# A fitted model's guesses for materials that may not exist (not calculations)

Calculations on non-crystalline Al0.46Si0.25Mg0.2Sc0.09O1.525 with an ML model of a learned potential yield a density of 2.80 g/cm³.
Calculations on non-crystalline tantalum silicon lanthanum oxide (Si/(Ta+Si+La) = 0.31, La/(Ta+Si+La) = 0.24) with an ML model of a learned potential yield a density of 5.70 g/cm³.
With an ML model of a learned potential, we obtain for non-crystalline silicon yttrium titanium oxynitride (Y/(Si+Y+Ti) = 0.42, Ti/(Si+Y+Ti) = 0.04, N/(N+O) = 0.39) a density of 3.95 g/cm³.
With an ML model of a learned potential, we obtain for non-crystalline Si0.5Al0.3Sr0.14Y0.06O1.68 a density of 2.91 g/cm³.
With an ML model of a learned potential, we obtain for amorphous Si97Mg3 oxide a density of 2.19 g/cm³.
Calculations on amorphous Ge49As22Se29 with an ML model of a learned potential yield a density of 4.75 g/cm³.
Calculations on amorphous La52Si44Ti4 oxynitride with 21% N with an ML model of a learned potential yield a density of 4.89 g/cm³.
With an ML model of a learned potential, we obtain for non-crystalline Ga0.13Ge0.3Sb0.29Se0.28 a density of 5.23 g/cm³.
Calculations on non-crystalline Si0.66Ti0.34O2 with an ML model of a learned potential yield a density of 2.61 g/cm³.
With an ML model of a learned potential, we obtain for amorphous Si76Sc24 oxynitride with 9% N a density of 2.58 g/cm³.
With an ML model of a learned potential, we obtain for amorphous Ge23S16Se61 a density of 3.58 g/cm³.
Calculations on non-crystalline Si0.53Ti0.47O2 with an ML model of a learned potential yield a density of 2.88 g/cm³.
With an ML model of a learned potential, we obtain for non-crystalline Ge–Te (25 at.% Ge and 75 at.% Te) a density of 5.33 g/cm³.
Calculations on non-crystalline Si0.76Mg0.24O1.76 with an ML model of a learned potential yield a density of 2.33 g/cm³.
With an ML model of a learned potential, we obtain for non-crystalline La0.76Si0.2Y0.04O1.6 a density of 5.54 g/cm³.
With an ML model of a learned potential, we obtain for non-crystalline silicon tantalum oxynitride (Ta/(Si+Ta) = 0.2, N/(N+O) = 0.3) a density of 3.66 g/cm³.